bismuth (Bi) in R$\bar{3}$m, dilute solid solution of platinum by ML-r2SCAN+rVV10 → solution enthalpy referenced to the pure solute element 0.7 eV
non-crystalline GeO$_2$–ZrO$_2$ (52 mol% GeO$_2$, 48 mol% ZrO$_2$) by ML-r2SCAN+rVV10 (remark: a learned potential made the glass) → gravimetric density 4.8 g/cm3
strontium arsenate (Sr$_3$(AsO$_4$)$_2$) in P$\bar{1}$ by ML-r2SCAN+U → estimated band-gap energy 4.6 eV
CaRuIrGe$_2$ in P4/nmm by ML-r2SCAN → estimated band-gap energy 0.0 eV
bilayer Mo6AgTe6 by ML-r2SCAN+rVV10 (remark: this method failed a lab check) → separation work 0.35 J m⁻²
NaTaO$_3$–LaAlO$_3$ heterointerface (substrate: YGaO$_3$(001)) by an ML model of a dielectric-dependent hybrid + SOC (remark: this method failed a lab check) → valence band discontinuity ΔE$_v$ (positive if higher in NaTaO$_3$) -0.3 eV
BaMg$_2$As$_2$ (10$\bar{1}$1) in P$\bar{3}$m1 by ML-r2SCAN+rVV10 → surface energy per unit area 0.6 J m⁻²
BaTm$_{15}$Be$_{13}$Ir$_6$ (10$\bar{1}$0) in P$\bar{3}$1m by ML-RPBE → N adsorption energy (RPBE) -2.0 eV
Li$_3$GeSb$_3$Te$_7$ (201) in Pbam by ML-r2SCAN → E$_{vac}$ − E$_{VBM}$ 4.8 eV
ZrSnO$_4$ (010) in Cmmm by an ML model of the study of adsorption in HSE06+D4 (starting from r2SCAN's structures) → adsorption energy of oxygen from HSE06 with the D4 dispersion correction 3.3 eV
Pm$\bar{3}$m TlBr (110) grown on F$\bar{4}$3m VFeSb (110) by ML-r2SCAN+rVV10 with HSE06 band edges → valence band discontinuity ΔE$_v$ (positive if higher in TlBr) -1.5 eV
TlIrO$_4$ (100) in C2/c by ML-r2SCAN → DFT-r2SCAN adsorption energy of atomic chlorine 0.5 eV
a-Hf$_{0.6}$Ta$_{0.4}$O$_{1.34}$N$_{0.57}$/GaN by ML-r2SCAN with hybrid band edges (remark: a learned potential made the glass; this method failed a lab check) → conduction-band offset ΔE$_c$ (Hf$_{0.6}$Ta$_{0.4}$O$_{1.34}$N$_{0.57}$ relative to GaN) 0.8 eV
Pb (111) on MgSiN$_2$ (100) (β-NaFeO2 structure) by ML-r2SCAN+rVV10 with HSE06 band edges → n-SBH 3.3 eV
hafnium (Hf) in P6$_3$/mmc, dilute solid solution of indium by ML-r2SCAN → solution enthalpy referenced to the pure solute element -0.6 eV
ordered W$_{0.75}$Mo$_{0.25}$ (110) in Fm$\bar{3}$m by an ML model of the study of adsorption in HSE06+D4 (starting from r2SCAN's structures) → OH adsorption energy (HSE06+D4) -1.5 eV